Machine-learning estimates, not calculations

4H-SiC, S_C-Pd_Si associate / ML-predicted HSE06 / pairing energy for Pd_Si× + S_C•• → (Pd_Si–S_C)•• (energy cost of separating the pair) 0.71 eV
monoclinic HfO2 (P21/c), Nb on Hf's site next to interstitial Cu / estimated HSE06 (remark: shallow levels aren't counted) / transition level ε(0/1+) measured from the VBM 4.09 eV